Task: estimate the ML-r²SCAN result for C3Cr3Gd6Mg23 [No. 225].
Answer: formation energy -0.08 eV per atom

Task: estimate the ML-r²SCAN+rVV10 result for Al2MgSb4Sn [No. 82].
Answer: formation energy -0.19 eV per atom